These calculated values have been blurred a little, so none is exact

monoclinic HfO2 (space group P21/c), S substituting for O with La occupying one Hf site as its nearest neighbour
functional: approximate HSE06
remark: a level of La_Hf–S_O may be missing
charge-conserving binding energy for La_Hf(-1) + S_O(+2) → La_Hf–S_O(+1): 1.22 eV

wurtzite GaN (space group P63mc), lithium replacing a gallium atom next to manganese substituting for gallium
functional: approximate HSE06
binding energy for Li_Ga(-2) + Mn_Ga(-1) → Li_Ga–Mn_Ga(-3): -1.15 eV

wurtzite ZnO, C in interstitial configuration with charge +2
functional: approximate r2SCAN
migration barrier (within the (0 0 1) plane): 1.46 eV

4H-SiC, As on Si's site next to Cl on C's site
functional: approximate HSE06
E(+1/0) − E_VBM: 2 eV

α-Al2O3 (space group R-3c), Hf_Al substitution beside substitutional C on the O sublattice
functional: approximate HSE06
remark: C_O–Hf_Al(+5) may not be converged; the host may rearrange around C_O–Hf_Al(+5); C_O(+4) may not be converged
pair binding energy (C_O(+4) + Hf_Al(+1) → C_O–Hf_Al(+5)): -1.62 eV

beta-Ga2O3 (space group C2/m), Mg_Ga-V_O complex
functional: approximate HSE06
fixed-charge binding energy for Mg_Ga(-1) + v_O(+2) → Mg_Ga–v_O(+1): 0.97 eV

hexagonal La2O3 (space group P-3m1), first-neighbour pair formed by the H interstitial and an empty La lattice site
functional: approximate HSE06
reaction energy gain for v_La(-3) + H_i(-1) → v_La–H_i(-4): -0.34 eV

wurtzite AlN (space group P63mc), Ca_Al substitutional defect paired with one O atom in place of a host N atom at nearest-neighbour distance
functional: approximate HSE06
charge-conserving binding energy for Ca_Al(-1) + O_N(+1) → Ca_Al–O_N(0): 1.72 eV

tetragonal ZrO2, vacancy-mediated F_O (V_O partner) in the +1 charge state
functional: approximate HSE06
remark: At the highest saddle the closed shell isn't the lowest electronic state
long-range migration barrier (within the (0 0 1) plane): 1.55 eV

HfZrO4 (space group Pc), La on Hf's site next to Sr on Hf's site, an ordered alloy
functional: approximate HSE06
energy gain upon La_Hf(0) + Sr_Hf(0) → La_Hf–Sr_Hf(0): -0.1 eV

alpha-quartz SiO2 (space group P3221), extra, interstitial H atom
functional: approximate HSE06
location of ε(+1/-1) above the valence band edge: 5.32 eV

sphalerite ZnSe, complex of the Se vacancy and a vacancy left by a missing Zn atom at nearest-neighbour separation
functional: approximate HSE06
binding energy for E_F pinned at the conduction band's bottom: 0.92 eV

ZrSiO4 (space group I41/amd), single La atom replacing Zr and one La atom in place of a host Zr atom side by side
functional: approximate HSE06
E_C − ε(-1/-2): 5.92 eV

InGaZnO4 (space group P2/m), interstitial H and the Al_Zn substitutional defect on neighbouring sites, an ordered alloy
functional: approximate HSE06
neutral binding energy: -0.51 eV